# Predictions of a model fitted to DFT for materials that may not exist

La (0001) (P6₃/mmc) on top of HfSe₃ (101) (P2₁/m), coincidence cell 2; ML-r2SCAN+rVV10 (remark: this method failed a lab check); W_sep: 2.8 J/m2
I4/mmm MoSi2(001) on Fm-3m TiN(100); ML-r2SCAN+rVV10 (remark: this method failed a lab check); W_sep: 1.8 J/m2
Fddd RuAl2(111) on F-43m InP(100); ML-r2SCAN+rVV10 (remark: this method failed a lab check); W_sep: 2.1 J/m2
Cs₂S (100) (Pnma) on top of BeTe (110) (F4̄3m); ML-r2SCAN+rVV10 (remark: this method failed a lab check); W_sep: 0.2 J/m2
Ag₃PO₄ (100) (P4̄3n) on top of Na₂HgO₂ (001) (I4/mmm), coincidence cell 4; ML-r2SCAN+rVV10 (remark: this method failed a lab check); W_sep: 0.7 J/m2
Sb₂Te₃ (0001) (R3̄m) on top of SiGe (110) (F4̄3m); ML-r2SCAN+rVV10 (remark: this method failed a lab check); W_sep: 0.7 J/m2
Pd (111) (Fm3̄m) on top of NbO (100) (Pm3̄m); ML-r2SCAN+rVV10 (remark: this method failed a lab check); W_sep: 4.6 J/m2
Tl (0001) (P6₃/mmc) on top of Ca₂GeO₄ (101) (Pnma); ML-r2SCAN+rVV10 (remark: this method failed a lab check); W_sep: 0.6 J/m2
YbSi₂ (112̄1) (P6/mmm) on top of YPt₂ (110) (Fd3̄m); ML-r2SCAN+rVV10 (remark: this method failed a lab check); W_sep: 3.1 J/m2
SrTiO₃ (110) (Pm3̄m) on top of OsSb₂ (110) (Pnnm); ML-r2SCAN+rVV10 (remark: this method failed a lab check); W_sep: 0.6 J/m2
SrIn₂O₄ (100) (Pnma) on top of Co (100) (Fm3̄m); ML-r2SCAN+rVV10 (remark: this method failed a lab check); W_sep: 2.2 J/m2
Fm-3m CaO(100) on Pnma YCuS2(001); ML-r2SCAN+rVV10 (remark: this method failed a lab check); W_sep: 0.6 J/m2
P63/mmc Ti2InN(0001) on Fd-3m Si(111); ML-r2SCAN+rVV10 (remark: this method failed a lab check); W_sep: 3.9 J/m2
Nb (100) (Im3̄m) on top of GaF₃ (011̄2) (R3̄c); ML-r2SCAN+rVV10 (remark: this method failed a lab check); W_sep: 1.8 J/m2
Ag₃PO₄ (110) (P4̄3n) on top of PdTe (101̄0) (P6₃/mmc); ML-r2SCAN+rVV10 (remark: this method failed a lab check); W_sep: 0.8 J/m2
P63/mmc Mg(0001) on P4/mmm FeNi(101); ML-r2SCAN+rVV10 (remark: this method failed a lab check); W_sep: 2.6 J/m2
TiO₂ (101) (P4₂/mnm) on top of PbTe (111) (Fm3̄m); ML-r2SCAN+rVV10 (remark: this method failed a lab check); W_sep: 0.3 J/m2
Sb₂TeSe₂ (0001) (R3m) on top of Gd₂BiO₂ (103) (I4/mmm); ML-r2SCAN+rVV10 (remark: this method failed a lab check); W_sep: 0.5 J/m2
SrSn (010) (Cmcm) on top of RuGa₂ (111) (Fddd); ML-r2SCAN+rVV10 (remark: this method failed a lab check); W_sep: 1.5 J/m2
Ba₅Sb₄ (001) (Cmce) on top of Ca₂Ga₂O₅ (110) (Ima2); ML-r2SCAN+rVV10 (remark: this method failed a lab check); W_sep: 1.4 J/m2
Fm-3m VN(100) on P63/mmc Mg(10-11), fit 3; ML-r2SCAN+rVV10 (remark: this method failed a lab check); W_sep: 1.4 J/m2
P63/mmc La(0001) on Pn-3m Cu2O(111), fit 2; ML-r2SCAN+rVV10 (remark: this method failed a lab check); W_sep: 3.4 J/m2
Pnma YScO3(100) on Immm V3B4(001); ML-r2SCAN+rVV10 (remark: this method failed a lab check); W_sep: 2.5 J/m2
Pd₃Sn (100) (Pm3̄m) on top of WN (101̄0) (P6̄m2); ML-r2SCAN+rVV10 (remark: this method failed a lab check); W_sep: 2.3 J/m2
P63/mmc Ta4AlC3(0001) on P42/mnm IrO2(110); ML-r2SCAN+rVV10 (remark: this method failed a lab check); W_sep: 4.9 J/m2
MoTe₂ (0001) (P6₃/mmc) on top of PtGe (001) (Pnma), coincidence cell 2; ML-r2SCAN+rVV10 (remark: this method failed a lab check); W_sep: 0.6 J/m2
NaMgF₃ (010) (Pnma) on top of Mg₃Nb₆O₁₁ (112̄0) (P3̄m1); ML-r2SCAN+rVV10 (remark: this method failed a lab check); W_sep: 1.5 J/m2
R-3 La4Ti3O12(0001) on Immm RbO(011); ML-r2SCAN+rVV10 (remark: this method failed a lab check); W_sep: 0.9 J/m2
Im-3m Ir3Ge7(110) on C2/c Cu6Sn5(100); ML-r2SCAN+rVV10 (remark: this method failed a lab check); W_sep: 2.0 J/m2
Ta₄AlC₃ (0001) (P6₃/mmc) on top of AgGaTe₂ (110) (I4̄2d), coincidence cell 2; ML-r2SCAN+rVV10 (remark: this method failed a lab check); W_sep: 2.3 J/m2
Sc₂C (0001) (P3̄m1) on top of InN (101̄0) (P6₃mc); ML-r2SCAN+rVV10 (remark: this method failed a lab check); W_sep: 3.5 J/m2
LuN (100) (Fm3̄m) on top of ZrO₂ (110) (Fm3̄m); ML-r2SCAN+rVV10 (remark: this method failed a lab check); W_sep: 1.7 J/m2